According to ML-r2SCAN+rVV10 shifted to the HSE06 gap, triclinic Bi<sub>3</sub>Sr<sub>3</sub>Na<sub>4</sub>I<sub>3</sub>O<sub>8</sub> (P-1) has a direct optical absorption onset E<sub>onset</sub> at 1 μm⁻¹ of 4.05 eV.
At the ML-r2SCAN+rVV10 shifted to the HSE06 gap level, rhombohedral Ba<sub>4</sub>As<sub>2</sub>ICl (R-3m) shows a direct optical absorption onset E<sub>onset</sub> at 1 μm⁻¹ of 1.78 eV.
At the ML-r2SCAN+rVV10 shifted to the HSE06 gap level, triclinic C<sub>8</sub>H<sub>8</sub>Cl<sub>2</sub>CuSrO<sub>2</sub> (P-1) shows a direct optical absorption onset E<sub>onset</sub> at 1 μm⁻¹ of 3.28 eV.
At the ML-r2SCAN+rVV10 shifted to the HSE06 gap level, monoclinic Mg<sub>3</sub>K<sub>3</sub>Si<sub>2</sub>P<sub>3</sub>S<sub>13</sub> (P2<sub>1</sub>/c) shows a direct optical absorption onset E<sub>onset</sub> at 1 μm⁻¹ of 4.03 eV.
According to ML-r2SCAN shifted to the HSE06 gap, orthorhombic strontium chloride fluoride (Amm2) has a direct optical absorption onset E<sub>onset</sub> at 1 μm⁻¹ of 7.48 eV.
According to ML-r2SCAN shifted to the HSE06 gap, rhombohedral ordered Cd<sub>0.25</sub>Hg<sub>0.75</sub>Se (R3m) has a direct optical absorption onset E<sub>onset</sub> at 1 μm⁻¹ of 0.40 eV.
At the ML-r2SCAN+rVV10 shifted to the HSE06 gap level, rhombohedral PtSi<sub>2</sub>S<sub>6</sub> (R3) shows a direct optical absorption onset E<sub>onset</sub> at 1 μm⁻¹ of 2.39 eV.
At the ML-r2SCAN shifted to the HSE06 gap level, Lu12GeO20 (I23) shows a direct optical absorption onset E<sub>onset</sub> at 1 μm⁻¹ of 5.29 eV.
According to ML-r2SCAN+U shifted to the HSE06 gap, tetragonal CoRa<sub>3</sub>O<sub>5</sub> (I4/mcm) has a direct optical absorption onset E<sub>onset</sub> at 1 μm⁻¹ of 2.19 eV.
At the ML-r2SCAN+rVV10 shifted to the HSE06 gap level, tetragonal Pb<sub>20</sub>H<sub>30</sub>Ag<sub>2</sub>N<sub>2</sub>O<sub>12</sub> (P4/mmm) shows a direct optical absorption onset E<sub>onset</sub> at 1 μm⁻¹ of 2.32 eV.
At the ML-r2SCAN+rVV10 shifted to the HSE06 gap level, Cs3RbH4 (P-1) shows a direct optical absorption onset E<sub>onset</sub> at 1 μm⁻¹ of 3.43 eV.
According to ML-r2SCAN+rVV10 shifted to the HSE06 gap, triclinic C<sub>26</sub>H<sub>24</sub>Br<sub>2</sub>AlN<sub>4</sub>O<sub>8</sub> (P-1) has a direct optical absorption onset E<sub>onset</sub> at 1 μm⁻¹ of 2.97 eV.